# Properties predicted by machine learning for real and hypothetical materials (not first-principles results)

ML-r2SCAN+rVV10 run on AcHICl in R3m finished: hole mass = 2.27 m_e
ML-r²SCAN run on Ca2AgWO6 in P1 finished: hole mass = 5.0 m_e
ML-r²SCAN run on Eu3(BO3)2 in C2/c finished: hole mass = 27.5 m_e
ML-r²SCAN run on TlGa3O6 in Pna21 finished: hole mass = 7.7 m_e
ML-r2SCAN+U run on InFe2BiW2O9 in C2 finished: hole mass = 10.4 m_e
ML-r²SCAN run on CuAlTeS in Cc finished: hole mass = 0.74 m_e
ML-r²SCAN run on TlZn(SO4)Br in P21/c finished: hole mass = 4.0 m_e
ML-r²SCAN run on Ba3TeO4Cl2 in Amm2 finished: hole mass = 4.2 m_e
ML-HSE06 with spin-orbit coupling where it matters, averaged at 300 K, over all directions run on Cu2ZnSiP3S in P4212 finished: mean hole mass in HSE06 = 0.89 mₑ
ML-r²SCAN run on Cs2CeF6 in P-3m1 finished: hole mass = 13.5 m_e
ML-r2SCAN+U run on V7GaO3F24 in Imma finished: hole mass = 18.4 m_e
ML-r²SCAN run on KRb2Cu5Te4 in P1 finished: hole mass = 0.56 m_e
ML-r2SCAN+rVV10 run on TlInUCl6 in P-31c finished: hole mass = 3.5 m_e
ML-r2SCAN+rVV10, without spin-orbit coupling, averaged at 300 K, over all directions run on InAsS4 in I-4 finished: mean hole mass = 1.21 mₑ
ML-r²SCAN run on CaP2O6 in P31m finished: hole mass = 3.7 m_e
ML-r2SCAN+rVV10 run on SbTe2F6 in P-1 finished: hole mass = 1.99 m_e
ML-r²SCAN run on NaBaZnScSi4O12 in C2 finished: hole mass = 5.8 m_e
ML-r²SCAN run on KFeNbS3 in P21/m finished: hole mass = 2.10 m_e
ML-r2SCAN+rVV10 run on C4H7InO5 in Cmcm finished: hole mass = 3.9 m_e
ML-r2SCAN+U run on MnGa2SeO8 in Cmmm finished: hole mass = 1.90 m_e
ML-r2SCAN+rVV10 run on Rb3NaGd4Mn4Te12 in P63/mmc finished: hole mass = 0.95 m_e
ML-r²SCAN run on Ra3W2O9 in R-3m finished: hole mass = 3.9 m_e
ML-r2SCAN+rVV10 run on CH10BN3 in I41/amd finished: hole mass = 4.2 m_e
ML-r2SCAN+U+rVV10 run on CsYMnI6 in P312 finished: hole mass = 4.3 m_e
ML-r2SCAN+rVV10 run on Te15H17N3O2 in P21 finished: hole mass = 1.17 m_e
ML-r²SCAN run on K2IrAgH6 in P-3m1 finished: hole mass = 5.7 m_e
ML-r²SCAN run on AgIrS2 in C2/m finished: hole mass = 0.86 m_e
ML-r²SCAN run on Fr2SnO3 in Cmce finished: hole mass = 6.6 m_e
ML-r2SCAN+rVV10 run on ZrReO4F in C2/m finished: hole mass = 2.45 m_e
ML-r2SCAN+rVV10 run on CaPb2P2 in R-3m finished: hole mass = 0.237 m_e
ML-r2SCAN+U run on Y2Ga12Fe12O39 in Pbam finished: hole mass = 5.1 m_e
ML-r2SCAN+rVV10 run on BSbS4 in P222 finished: hole mass = 1.63 m_e